Estimates for ideal, clean interfaces

- LiTl(110) on a trigonal SiO₂(01-11) substrate: surrogate r2SCAN+rVV10 (remark: this method failed a lab check: work of separation) work of separation 1.64 J/m²